Surrogate-model predictions

ML-HSE06 predicts that Mg in place of one B atom next to a Sn_B substitution in h-BN (P63/mmc) (remark: shallow levels aren't counted) has a +1/0 thermodynamic level below the CBM of 4.13 eV.